{"compound": "Pbcn Rh2O3(001) on R-3m SrUO4(11-20)", "method": "ML-r²SCAN+rVV10", "remark": "this method failed a lab check", "interface separation energy [J/m2]": 1.46}
{"compound": "YSi(010) (CrB structure) with a Fe(110) overlayer", "method": "ML-r²SCAN+rVV10", "remark": "this method failed a lab check", "work of interfacial separation per unit area [J/m2]": 2.71}
{"compound": "LiSc4AlIn3Se11", "space_group": "F-43m", "method": "ML-r²SCAN+rVV10", "remark": "without LO-TO splitting", "maximum zone-center phonon frequency (no LO-TO splitting) [1/cm]": 331}
{"compound": "RuAuP4", "space_group": "P2/m", "system": "(203)-oriented surface", "method": "ML-r²SCAN+rVV10", "E_surf [J/m2]": 1.29}
{"compound": "CsAg4Hg3F12", "space_group": "Im-3", "method": "ML-HSE", "predicted energy gap [eV]": 0.00}
{"compound": "bcc Mo", "system": "dilute Zr impurity", "method": "ML-r²SCAN", "dissolution energy from the elemental solute [eV]": -0.18}
{"compound": "kesterite Ag2ZnGeSe4", "system": "Sr_{Ag}", "method": "ML-HSE", "remark": "further charges may be stable", "trap level Et − Ev (1+/0) [eV]": 1.26}
{"compound": "SrCa4Mg14Mn3O24", "space_group": "C2/c", "method": "ML-r²SCAN+U", "electron effective mass m* [m_e]": 7.1}